Neural-network predictions:

cubic Pd$_{13}$Te$_3$(100)/cubic KCl(100) stack by ML-r2SCAN+rVV10 with HSE06 band edges (remark: this method failed a lab check) => electron barrier 2.6 eV
ScCrO$_4$ (P2$_1$/c, No. 14) by ML-r2SCAN+U and HSE06 => electronic permittivity 4.9
Li$_4$PH (Cmc2$_1$, No. 36) by ML-hybrid DFT (HSE06) => predicted band gap 2.4 eV
Hf$_3$Bi$_2$Se$_2$S$_4$ (C2, No. 5) by ML-hybrid DFT (HSE06) => predicted band gap 0.0 eV